Output of a DFT surrogate for known or invented materials (not first-principles results):

With ML-r2SCAN+rVV10, we obtain for the ScAl3C3 (0001) [P63/mmc]/AlGaN2 (110) [Pmc21] [wurtzite (10-10)] interface, lattice match 2 (remark: this method failed a lab check) a W_sep of 2.2 J m-2.
Calculations on a rhombohedral Al5Sn2(11-20) slab in R-3m, No. 166 with ML-DFT-r2SCAN yield a specific surface energy of 0.6 J m-2.
With ML-r2SCAN+U+rVV10, we obtain for Rb3VOF5 in I4mm a conduction-band effective mass of 17 m₀.
With ML-r2SCAN+rVV10, we obtain for trigonal Cr2PdTe6 in P-31m, No. 162 a heat of formation of -0.3 eV per atom.